Machine-learning estimates, not calculations

monoclinic HfO₂, Hf-site Mg paired with Hf-site Mn; ML-estimated hybrid DFT (HSE06) (remark: shallow levels aren't counted); (+/0) charge transition level above the VBM: 0.96 eV